Estimates, from a fitted model

Columns: ML-estimated transverse sound velocity [km/s]; ML-estimated linear thermal expansion coefficient [10⁻⁶ K⁻¹]; ML-estimated incompressibility [GPa]
Rb4GeTe4 is 1.26, 30.3, 13
strontium nitride is 2.55, 15.6, 61
La5Ni2Te2 is 1.78, 13.4, 51
CsSi18C14O40 is 3.21, 13.1, 28
AgTl1.94Cs0.06I3 is 1.11, 30.2, 18
La2Ga3B2N7 is 3.66, 7.7, 160
La3AgSnS7 is 2.38, 10.8, 59
Pt2SiH2O5 is 2.09, 11.2, 65
Cu0.91Zn0.09O is 2.32, 7.8, 130
TbSbIr is 2.15, 10.5, 130
Cu0.16Ag0.84InTe2 is 1.57, 7.5, 36
KHg2BrCl2 is 1.20, 45.0, 17
Pt0.1Rh0.9 is 3.20, 8.7, 260
Ba(CsO)2 is 1.47, 20.6, 28
La2Be2SO7 is 3.15, 12.0, 100
GaAs0.93N0.07 is 2.97, 6.3, 77